Estimated by a model fitted to DFT

When a F-43m InP(100)/Fm-3m Li2S(110) junction is calculated with estimated r2SCAN+rVV10, the work of separation (WoS) is 0.62 J/m2.
When P42/mnm MoO2(001) on P4/mmm MnGa(001) is calculated with estimated r2SCAN+rVV10, the work of separation (WoS) is 2.7 J/m2.
When a Fm-3m AcH2(111)/C2/m Nb6C5(11-1) junction is calculated with estimated r2SCAN+rVV10, the work of separation (WoS) is 2.14 J/m2.
We ran estimated r2SCAN+rVV10 on Sb(0001) on MoSi-ended Mo3Si(001) (A15 structure) (remark: this method has passed no lab check, and failed one on pairs that react) and found that its interfacial cleavage energy is 1.52 J/m2.
When Imma BaAg2(011) on I41/amd Mo2N(101) is calculated with estimated r2SCAN+rVV10, the work of separation (WoS) is 2.07 J/m2.
We ran estimated r2SCAN+rVV10 on a P6_3/mmc Tc(10-10)/Pnma NiSi(001) junction and found that its work of separation (WoS) is 4.28 J/m2.
We ran estimated r2SCAN+rVV10 on I4/mcm Mo5Ge3(110) on P6/mmm BaAg5(0001) and found that its work of separation (WoS) is 2.18 J/m2.
When an Ag(001)/V-terminated V3Si(001) stack is calculated with estimated r2SCAN+rVV10 (remark: this method has passed no lab check, and failed one on pairs that react), the interfacial cleavage energy is 2.5 J/m2.
We ran estimated r2SCAN+rVV10 on an Im-3m Li(100)/Im-3m K(110) junction and found that its work of separation (WoS) is 0.4 J/m2.
When a P4/mmm TiAlN2(001) [rock salt (100)]/Cmcm TiSi2(010) junction is calculated with estimated r2SCAN+rVV10, the work of separation (WoS) is 2.88 J/m2.
When a Pnma Ru2Si(010)/Pna2_1 ZnSiN2(010) junction is calculated with estimated r2SCAN+rVV10 (remark: this method failed a lab check: work of separation), the work of separation (WoS) is 2.59 J/m2.
When a Pm-3m LaZn(100)/P-3m1 Ti2O(0001) junction is calculated with estimated r2SCAN+rVV10, the work of separation (WoS) is 3.14 J/m2.
When a P6_3/mmc Pt2B(0001)/Fm-3m Rb2Te(111) junction is calculated with estimated r2SCAN+rVV10 (remark: this method failed a lab check: work of separation), the work of separation (WoS) is 0.98 J/m2.
We ran estimated r2SCAN+rVV10 on a P2_13 CoSi(110)/Fm-3m YH2(110) junction and found that its work of separation (WoS) is 1.93 J/m2.
When Im-3m Cr(100) on R3m NiS(11-20) is calculated with estimated r2SCAN+rVV10, the work of separation (WoS) is 3.73 J/m2.
When Ir(111) on MoO2(100) (tugarinovite structure) is calculated with estimated r2SCAN+rVV10 (remark: this method has passed no lab check, and failed one on pairs that react), the interfacial cleavage energy is 1.83 J/m2.
When a P-62m Pt2Ge(10-10)/Pm-3n Nb3Te(111) junction is calculated with estimated r2SCAN+rVV10, the work of separation (WoS) is 4.33 J/m2.
We ran estimated r2SCAN+rVV10 on a Pm-3m YbIn(100)/Fm-3m CaO(100) junction (remark: this method failed a lab check: work of separation) and found that its work of separation (WoS) is 0.8 J/m2.
When Fm-3m AgBr(111) on R-3m NaErS2(0001) is calculated with estimated r2SCAN+rVV10, the work of separation (WoS) is 1.1 J/m2.
When Pm-3m SrHg(100) on Cmcm YSi(111) is calculated with estimated r2SCAN+rVV10, the work of separation (WoS) is 1.47 J/m2.
When an Im-3m Na(111)/P6/mmm LaCu2(10-11) junction is calculated with estimated r2SCAN+rVV10, the work of separation (WoS) is 0.9 J/m2.
When a P6_3/mmc Er(0001)/P6/mmm TaB2(10-11) junction is calculated with estimated r2SCAN+rVV10, the work of separation (WoS) is 3.51 J/m2.
We ran estimated r2SCAN+rVV10 on a P-6m2 ZrTe(10-11)/P4/mbm Nb3Si2(100) junction and found that its work of separation (WoS) is 2.93 J/m2.
When an I4/mcm Cr5B3(112)/R-3m CdCN2(11-20) junction is calculated with estimated r2SCAN+rVV10 (remark: this method failed a lab check: work of separation), the work of separation (WoS) is 2.11 J/m2.
When a P4_132 Nb3Al2C(110)/F-43m BeSe(110) junction is calculated with estimated r2SCAN+rVV10 (remark: this method failed a lab check: work of separation), the work of separation (WoS) is 1.32 J/m2.
We ran estimated r2SCAN+rVV10 on a C2/m Hf2Te(001)/Pm-3m NbO(100) junction and found that its work of separation (WoS) is 1.92 J/m2.
When Fd-3m YIr2(111) on Ibam Ti6Ge5(110) is calculated with estimated r2SCAN+rVV10, the work of separation (WoS) is 4.27 J/m2.
We ran estimated r2SCAN+rVV10 on a Pm-3n Nb3Sn(100)/P6_3/mmc Zr2InN(0001) junction and found that its work of separation (WoS) is 3.6 J/m2.
We ran estimated r2SCAN+rVV10 on a F-43m AlAs(110)/I4_1/a SrWO4(001) junction and found that its work of separation (WoS) is 0.95 J/m2.
When Ccce AuSn4(010) on Fm-3m YP(100) is calculated with estimated r2SCAN+rVV10, the work of separation (WoS) is 1 J/m2.
We ran estimated r2SCAN+rVV10 on a P3_121 AlPO4(0001)/P6_3mc BeO(11-20) junction and found that its work of separation (WoS) is 0.92 J/m2.
We ran estimated r2SCAN+rVV10 on an Ag(111)/Mo2N(001) stack (remark: this method has passed no lab check, and failed one on pairs that react) and found that its interfacial cleavage energy is 2.26 J/m2.